Rough figures, taken from calculations and perturbed at random.

For the hydrogen–hydrogen complex (H_i–H_i) in ferroelectric orthorhombic HfO2, approximate r2SCAN meta-GGA gives the (0/2−) transition level above the valence band as about 3.52 eV.
The approximate HSE06 hybrid DFT prediction for the (0/−) acceptor level above the valence band of a silicon–oxygen divacancy (V_Si–V_O) in alpha-quartz SiO2 (P3_221) is 4.1 eV.
Evaluating the (−/2−) double acceptor level above the valence band for the oxygen–magnesium complex (O_P–Mg_Ga) in zincblende GaP with approximate r2SCAN meta-GGA gives about 1.34 eV.
According to approximate PBE0, the (+/0) donor level above the valence band for the tin–magnesium complex (Sn_In–Mg_In) in bixbyite In2O3 equals 0.63 eV.
Estimated (0/−) acceptor level above the valence band for S on N's site next to a vacancy of Al in wurtzite AlN (P63mc) (remark: S_N–v_Al can rearrange into a lower defect) (approximate PBE0): 2.5 eV.
Estimated (2+/+) double donor level above the valence band for the silicon–gallium complex (Si_Zr–Ga_Zr) in monoclinic ZrO2 (remark: the host may rearrange around Ga_Zr–Si_Zr(+1); the host may rearrange around Ga_Zr–Si_Zr(+2)) (approximate HSE06 hybrid DFT): about 0.42 eV.
Turning to a divacancy (V2) (V_Si–V_Si) in diamond cubic Si, the approximate r2SCAN meta-GGA (−/2−) double acceptor level above the valence band amounts to about 0.53 eV.
The predicted (+/0) donor level above the valence band for the titanium–magnesium complex (Ti_In–Mg_In) in bixbyite In2O3 (Ia-3), using approximate HSE06 hybrid DFT, is about 0.6 eV.
[approximate r2SCAN meta-GGA] The (2+/0) transition level above the valence band for the hydrogen–aluminum complex (H_i–Al_Zn) in wurtzite ZnO (remark: at or just beyond a band edge in HSE06) is 1.84 eV.
Approximate r2SCAN meta-GGA puts the (2+/+) double donor level above the valence band for a nitrogen–aluminum divacancy (V_N–V_Al) in wurtzite AlN (P6_3mc) at about 0.42 eV.
Question: For the vacancy–fluorine complex (V_C–F_C) in 4H-SiC (P6_3mc), what is the (+/0) donor level above the valence band in approximate r2SCAN meta-GGA? Answer: 1.46 eV.
Based on approximate r2SCAN meta-GGA, the (0/−) acceptor level above the valence band for P on Si's site next to interstitial Si in diamond cubic Si (Fd-3m) (remark: P_Si–Si_i(0) has rearranged away from the named sites; P_Si–Si_i(-1) has rearranged away from the named sites) is estimated at about 0.53 eV.
[approximate r2SCAN meta-GGA] The (0/−) acceptor level above the valence band for the magnesium–carbon complex (Mg_Si–C_Si) in 4H-SiC is 0.18 eV.
Result for the vacancy–indium complex (V_O–In_Hf) in monoclinic HfO2, approximate PBE0 level, (2−/3−) triple acceptor level above the valence band: about 5.88 eV.
We consider the oxygen–boron complex (O_i–B_Si) in β-Si3N4 (remark: B_Si–O_i(+1) can rearrange into a lower defect; B_Si–O_i(0) can rearrange into a lower defect; B_Si–O_i can rearrange into a lower defect), for which the approximate r2SCAN meta-GGA (+/0) donor level above the valence band is 0.10 eV.
